Neural-network predictions for known or invented materials.

We ran ML-DFT (r2SCAN) on RaTiO3 (Pm-3m) and found that its shear modulus is 107 GPa.
When BaMn2Se2 (I4/mmm) is calculated with ML-r²SCAN+rVV10, the shear modulus is 25.0 GPa.
When monoclinic Ba<sub>4</sub>Ir<sub>7</sub>O<sub>20</sub>Ti (C2/m, No. 12) is calculated with ML-DFT (r2SCAN), the shear modulus is 42.0 GPa.
We ran ML-DFT (r2SCAN) on monoclinic CoMg<sub>2</sub>Sn (Cc, No. 9) and found that its shear modulus is 36.5 GPa.
When monoclinic Au<sub>2</sub>BaCu<sub>2</sub>La<sub>3</sub> (Pm, No. 6) is calculated with ML-DFT (r2SCAN), the shear modulus is 13.1 GPa.
When trigonal Li<sub>4</sub>N<sub>7</sub>Y<sub>2</sub>Zr<sub>3</sub> (P-3m1, No. 164) is calculated with ML-DFT (r2SCAN), the shear modulus is 122 GPa.
When La6Si5 (C2/m) is calculated with ML-r²SCAN+rVV10, the shear modulus is 33.1 GPa.
When orthorhombic O<sub>4</sub>Ti<sub>5</sub> (Pmm2, No. 25) is calculated with ML-DFT (r2SCAN), the shear modulus is 119 GPa.
When tetragonal Al<sub>2</sub>EuIr<sub>2</sub> (P4/nmm, No. 129) is calculated with ML-DFT (r2SCAN), the shear modulus is 49.0 GPa.
We ran ML-DFT (r2SCAN) on Cu4CaAu (P4mm) and found that its shear modulus is 31.9 GPa.
We ran ML-DFT (r2SCAN) on trigonal B<sub>12</sub>Hf<sub>2</sub>Lu<sub>2</sub>TiY (P-3, No. 147) and found that its shear modulus is 205 GPa.
When Ge7C9 (P1) is calculated with ML-DFT (r2SCAN), the shear modulus is 108 GPa.
We ran ML-DFT (r2SCAN) on orthorhombic B<sub>2</sub>CGe<sub>2</sub>O<sub>10</sub>Sr (Pnma, No. 62) and found that its shear modulus is 54 GPa.
When tetragonal Fe<sub>2</sub>Mn<sub>2</sub>NbSi<sub>2</sub>Ti (I-42d, No. 122) is calculated with ML-DFT (r2SCAN), the shear modulus is 124 GPa.
When cubic AlLiPdZr (F-43m, No. 216) is calculated with ML-DFT (r2SCAN), the shear modulus is 67 GPa.
We ran ML-DFT (r2SCAN) on trigonal FeIr<sub>5</sub>PtRe<sub>5</sub> (P-3m1, No. 164) and found that its shear modulus is 200 GPa.